Approximate values from a learned model for materials that may not exist

At the ML-DFT (r2SCAN) level, LiFe3O4 (P-1) shows a bandgap pressure coefficient αP of -11 meV/GPa.
According to ML-DFT (r2SCAN), RbSbClF3 (#11) has a bandgap pressure coefficient αP of -27 meV/GPa.
At the ML-r2SCAN+U level, CrMn2F10 (#5) shows a bandgap pressure coefficient αP of -1 meV/GPa.
According to ML-DFT (r2SCAN), magnesium hexafluorogermanate (#15) has a bandgap pressure coefficient αP of 75 meV/GPa.
According to ML-r2SCAN+U, CuMnCr2O6 (#146) has a bandgap pressure coefficient αP of 3 meV/GPa.
According to ML-DFT (r2SCAN), AgIHgS (#129) has a bandgap pressure coefficient αP of 26 meV/GPa.
According to ML-r2SCAN+U, C4H8CoO7 (#2) has a bandgap pressure coefficient αP of -80 meV/GPa.
At the ML-r2SCAN+U level, ZrCr2MoO6 (#146) shows a bandgap pressure coefficient αP of 4 meV/GPa.
According to ML-r2SCAN+U, LuCrDyO6 (Cc) (remark: 4f levels left out) has a bandgap pressure coefficient αP of -10 meV/GPa.
At the ML-r2SCAN+rVV10 level, Cs3Rb6In2Bi (P213) shows a bandgap pressure coefficient αP of 106 meV/GPa.
According to ML-DFT (r2SCAN), calcium hydroxide bromide (#62) has a bandgap pressure coefficient αP of 132 meV/GPa.
According to ML-r2SCAN+rVV10, Ba2InAsS5 (#36) has a bandgap pressure coefficient αP of 9 meV/GPa.
According to ML-r2SCAN+rVV10, Cs2PtI4 (P4/mmm) has a bandgap pressure coefficient αP of -107 meV/GPa.
At the ML-r2SCAN+rVV10 level, CaV2Si16O37 (#12) shows a bandgap pressure coefficient αP of 3 meV/GPa.
At the ML-r2SCAN+U level, CaCoP4O12 (#62) shows a bandgap pressure coefficient αP of -16 meV/GPa.
At the ML-DFT (r2SCAN) level, HZn(SO4)Cl (#14) shows a bandgap pressure coefficient αP of 82 meV/GPa.
At the ML-r2SCAN+rVV10 level, Y2SnTe4 (#12) shows a bandgap pressure coefficient αP of -102 meV/GPa.
At the ML-DFT (r2SCAN) level, Sr2LaPaN4 (#10) shows a bandgap pressure coefficient αP of -23 meV/GPa.
At the ML-r2SCAN+U level, NaNdCoWO6 (#4) (remark: 4f levels left out) shows a bandgap pressure coefficient αP of -22 meV/GPa.
According to ML-DFT (r2SCAN), ScAgS2 (#113) has a bandgap pressure coefficient αP of -19 meV/GPa.
According to ML-DFT (r2SCAN), TbGe3N5 (#19) (remark: 4f levels left out) has a bandgap pressure coefficient αP of 43 meV/GPa.
According to ML-DFT (r2SCAN), tristrontium silicate (#8) has a bandgap pressure coefficient αP of 43 meV/GPa.
At the ML-r2SCAN+rVV10 level, Cu2CdSnTe3Se (#8) shows a bandgap pressure coefficient αP of 29 meV/GPa.
According to ML-r2SCAN+rVV10, Cs4ZnP2 (#166) has a bandgap pressure coefficient αP of 110 meV/GPa.